Surrogate-model predictions for materials that may not exist (not calculations):

Calculations on Sm4CuNiOsRu [P21/m] with ML-r2SCAN meta-GGA yield a shear elastic modulus of 30.5 GPa.
With ML-r2SCAN meta-GGA, we obtain for Ca2Ni4HfN3 [P4mm] a shear elastic modulus of 69 GPa.
With ML-r2SCAN+rVV10, we obtain for Fe2Ge5Sb10Au3 [No. 1] a shear elastic modulus of 35.3 GPa.
Calculations on barium lanthanum neptunium sulfide (Ba2LaNpS6) [No. 14] with ML-r2SCAN+rVV10 yield a shear elastic modulus of 20.4 GPa.